Estimated by a model fitted to DFT

- Fe2P-type Pd2Si (10-10)/cubic AcH2 (111): ML-predicted r2SCAN+rVV10 W_sep 2.41 J m-2
- hexagonal Hf2S (0001)/tetragonal Hf2Si (211): ML-predicted r2SCAN+rVV10 W_sep 3.67 J m-2
- I4/mmm Sr4P2O(001) on P21/m V2O5(001): ML-predicted r2SCAN+rVV10 W_sep 1.22 J m-2
- Fm-3m NiSi2(110) on Fd-3m Si(110): ML-predicted r2SCAN+rVV10 (remark: this method failed a lab check: work of separation) W_sep 2.52 J m-2
- tetragonal CuAu (001)/hexagonal CuScO2 (10-10): ML-predicted r2SCAN+rVV10 (remark: this method failed a lab check: work of separation) W_sep 1.53 J m-2
- Fm-3m Pd(100) on R-3 Mo3Te4(10-11): ML-predicted r2SCAN+rVV10 W_sep 2.03 J m-2
- rhombohedral PtTe (0001)/Chevrel-phase Mo3Te4 (01-12): ML-predicted r2SCAN+rVV10 W_sep 0.3 J m-2
- hexagonal SrAg5 (10-10)/orthorhombic CaAg (111): ML-predicted r2SCAN+rVV10 W_sep 1.72 J m-2
- rhombohedral Zr3O (0001)/tetragonal PaAs2 (001): ML-predicted r2SCAN+rVV10 W_sep 3.2 J m-2
- hexagonal Ti (10-10)/FeB-type TiB (001): ML-predicted r2SCAN+rVV10 W_sep 5.58 J m-2
- B1 ErAs (100)/hexagonal Cd (10-10): ML-predicted r2SCAN+rVV10 W_sep 1.04 J m-2
- P63mc GaN(0001)B on P-3m1 MgCl2(0001): ML-predicted r2SCAN+rVV10 W_sep 0.2 J m-2
- cubic LaSe (100)/rhombohedral AlF3 (10-11): ML-predicted r2SCAN+rVV10 (remark: this method failed a lab check: work of separation) W_sep 0.85 J m-2
- Ag (001) on a MoO2 (010) substrate: ML-predicted r2SCAN+rVV10 (remark: this method has passed no lab check, and failed one on pairs that react) W_sep 0.84 J m-2
- CaFe2O4-type SrY2O4 (100)/hexagonal InGaO3 (0001): ML-predicted r2SCAN+rVV10 W_sep 2.2 J m-2
- CoAl(110) on Ni2Si(101) (Co2Si structure): ML-predicted r2SCAN+rVV10 (remark: this method has passed no lab check, and failed one on pairs that react) W_sep 3.68 J m-2
- rhombohedral RbNdSe2 (0001)/cubic InP (111)B: ML-predicted r2SCAN+rVV10 W_sep 0.55 J m-2
- 3C-Ag (110)/tetragonal Mo2N (101): ML-predicted r2SCAN+rVV10 W_sep 2.68 J m-2
- Pb (001) on a MoB (112) substrate: ML-predicted r2SCAN+rVV10 (remark: this method has passed no lab check, and failed one on pairs that react) W_sep 1.71 J m-2
- tetragonal Ti5Te4 (110)/orthorhombic Nb3B4 (001): ML-predicted r2SCAN+rVV10 W_sep 2.11 J m-2
- Cmcm Pd3S(110) on Im-3m Ra(110): ML-predicted r2SCAN+rVV10 W_sep 2.53 J m-2
- R3m RbIO3(11-20) on Fm-3m ZrO2(110): ML-predicted r2SCAN+rVV10 W_sep 1.2 J m-2
- hexagonal NbSe2 (0001)/rhombohedral NaHF2 (11-20): ML-predicted r2SCAN+rVV10 (remark: this method failed a lab check: work of separation) W_sep 0.25 J m-2
- hexagonal close-packed Lu (10-10)/rhombohedral CuInO2 (11-20): ML-predicted r2SCAN+rVV10 (remark: this method failed a lab check: work of separation) W_sep 3.62 J m-2